Machine-learning estimates for real and hypothetical materials (not first-principles results)

orthorhombic Zn2TaN3 (#36), Fe substitutional on Zn (Fe_Zn) by ML-HSE06 (remark: further charges may be stable) => transition level above valence band (0/-1) 3.25 eV
rhombohedral Ge2TeS (#160) by ML-r2SCAN => bulk modulus 23.7 GPa
YO2 (Pnnm) by ML-GW (G₀W₀@r2SCAN) => predicted band gap 6.14 eV
rhombohedral SrCa(CO3)2(01-12) slab (#148), from the bulk band edges by ML-r2SCAN => ionization potential 7.05 eV
PdAs2 contact on AlGaN2 (10-10) by ML-r2SCAN with HSE06 band edges (remark: this method failed a lab check) => electron barrier 1.99 eV
hexagonal CuFe(10-10) slab (#187) by an ML model of the study of adsorption in HSE06 (starting from r2SCAN+rVV10's structures) => adsorption energy of H by HSE06 -0.57 eV
hexagonal C (0001)/orthorhombic BaSiN2 (010) stack by ML-r2SCAN+rVV10 (remark: this method failed a lab check) => work of separation 0.50 J/m²
monoclinic AlSeBr(001) slab (#11) by ML-r2SCAN+rVV10 => ionization potential 6.69 eV
monoclinic Rb10Al4Si3O17 (#11) by ML-r2SCAN => shear modulus 25.3 GPa
a-HfSiO4 with a PtSc overlayer by ML-r2SCAN (remark: a learned potential made the glass; this method failed a lab check) => effective work function 3.86 eV
hexagonal LaZnPb (#194) by ML-r2SCAN => plasma frequency 1.55 eV
crystalline Nb3Ta on amorphous HfO2 by ML-r2SCAN (remark: a learned potential made the glass) => unrelaxed work of separation 3.03 J/m²